ML estimates for real and hypothetical materials (not simulated directly):

Calculations on orthorhombic CaYZn in Cmcm, no. 63 with ML-r2SCAN yield an estimated band gap of 0.00 eV.

With ML-r2SCAN, we obtain for a (107)-oriented surface of tetragonal Sc2VO4(PO4) in I-4m2, no. 119 an ionization potential of 7.73 eV.

With ML-HSE06, we obtain for an As-on-Zn antisite defect in triclinic Cu6Zn3As4S12 in P1, no. 1 (remark: further charges may be stable) a transition level above valence band (+1/0) of 0.57 eV.

Calculations on tetragonal Ba2HfWO6 in I4/mmm, no. 139 with ML-r2SCAN+U and HSE06 yield an electronic permittivity of 4.99.

With ML-r2SCAN with HSE06 band edges, we obtain for a Cr-on-Al substitution in tetragonal BaSr2AlO4F in I4/mcm, no. 140 (remark: further charges may be stable) a transition level above valence band (0/-1) of 4.77 eV.

Calculations on amorphous As36Ge22Te42 with an ML model of a learned potential yield a density of 5.09 g/cm³.

With ML-r2SCAN+rVV10 with HSE06 band edges, we obtain for a N-site vacancy in triclinic C15H9NO3 in P-1, no. 2 (remark: further charges may be stable) a transition level above valence band (+1/0) of 0.23 eV.

With ML-r2SCAN, we obtain for trigonal CaMgZnCl6 in P-31c, no. 163 a hole mass of 4.3 m_e.

Calculations on triclinic InNi2Ru6Rh11 in P-1, no. 2 with ML-r2SCAN yield a plasma frequency of 3.50 eV.

Calculations on the (10-10) surface of V3GdN2 in P63/mmc with ML-r2SCAN+rVV10 yield a work function of 3.33 eV.

Calculations on a monoclinic Sr2NdSbO6(010) slab in P2_1/c, no. 14 with ML-r2SCAN yield a surface energy of 1.21 J/m2.

Calculations on a monoclinic Y6TeSe5(112) slab in C2/m, no. 12 with ML-r2SCAN+rVV10 yield a work function of 2.75 eV.